Mn3Ga2Ge (Cmmm); ML-r²SCAN; ħω_p (intraband, unscreened) 3.94 eV
YSb6Se6 (Cmcm, orthorhombic); ML-r2SCAN+rVV10; ħω_p (intraband, unscreened) 3.16 eV
Zn4O5 (I4/m); ML-r²SCAN; ħω_p (intraband, unscreened) 3.02 eV
Pt3Mo (R-3m, rhombohedral); ML-r²SCAN; ħω_p (intraband, unscreened) 6.67 eV
La2CaNi2 (C2/c); ML-r²SCAN; ħω_p (intraband, unscreened) 2.27 eV
MgFeMnP2 (I-4m2, tetragonal); ML-r²SCAN; ħω_p (intraband, unscreened) 2.34 eV
La6Si2AsTe3 (C2/m, monoclinic); ML-r2SCAN+rVV10; ħω_p (intraband, unscreened) 2.63 eV
Ti6NiCu (R-3m, rhombohedral); ML-r²SCAN; ħω_p (intraband, unscreened) 2.28 eV
Pt8W2Mo (C2/m, monoclinic); ML-r²SCAN; ħω_p (intraband, unscreened) 3.58 eV
Ba2Ag3AuZn4 (P-4m2, tetragonal); ML-r²SCAN; ħω_p (intraband, unscreened) 4.41 eV
Cu6Si6Pt19Pb2 (Cmmm, orthorhombic); ML-r²SCAN; ħω_p (intraband, unscreened) 3.66 eV
Fe4Cu2Ni9 (C2/m, monoclinic); ML-r²SCAN; ħω_p (intraband, unscreened) 5.79 eV
Ga45BAs15P3 (P4/mmm, tetragonal); ML-r²SCAN; ħω_p (intraband, unscreened) 3.86 eV
Au3O4 (C2/m, monoclinic); ML-r2SCAN+rVV10; ħω_p (intraband, unscreened) 2.45 eV
Mg4GeGa2Au (R-3m, rhombohedral); ML-r²SCAN; ħω_p (intraband, unscreened) 7.60 eV
Pt3Mg3Bi2 (Pmmm, orthorhombic); ML-r²SCAN; ħω_p (intraband, unscreened) 5.39 eV
Y2AuV4Ga3 (P-4m2, tetragonal); ML-r²SCAN; ħω_p (intraband, unscreened) 2.38 eV
Mg3Al2 (P4/mbm); ML-r²SCAN; ħω_p (intraband, unscreened) 7.03 eV
Zr2CuZn3 (Fmmm, orthorhombic); ML-r²SCAN; ħω_p (intraband, unscreened) 4.06 eV
LaScAg (Cm, monoclinic); ML-r²SCAN; ħω_p (intraband, unscreened) 2.48 eV
Bi3Co4O12 (Im-3); ML-r2SCAN+U; ħω_p (intraband, unscreened) 1.56 eV
Sr2PtZn2 (C2/m); ML-r²SCAN; ħω_p (intraband, unscreened) 3.32 eV
Ca2CuGeC2 (Pmmm, orthorhombic); ML-r²SCAN; ħω_p (intraband, unscreened) 3.45 eV
La4YON4 (I4/m, tetragonal); ML-r2SCAN+rVV10; ħω_p (intraband, unscreened) 3.52 eV
Y6Ag5Ge (P-1); ML-r²SCAN; ħω_p (intraband, unscreened) 2.48 eV
Fe3MnZn4 (Pmmm, orthorhombic); ML-r²SCAN; ħω_p (intraband, unscreened) 5.02 eV
PdSi3 (P2_1/m, monoclinic); ML-r²SCAN; ħω_p (intraband, unscreened) 4.10 eV
Ta4Zn3 (P6/mmm, hexagonal); ML-r²SCAN; ħω_p (intraband, unscreened) 4.05 eV
YAg5Al7 (Imm2); ML-r²SCAN; ħω_p (intraband, unscreened) 4.56 eV
Hf2Sc6Ga41Pd3 (P-6m2, hexagonal); ML-r²SCAN; ħω_p (intraband, unscreened) 3.96 eV
AuCo2Si4 (R-3m, rhombohedral); ML-r²SCAN; ħω_p (intraband, unscreened) 5.81 eV
V2NiS6 (C2/m, monoclinic); ML-r2SCAN+rVV10; ħω_p (intraband, unscreened) 1.75 eV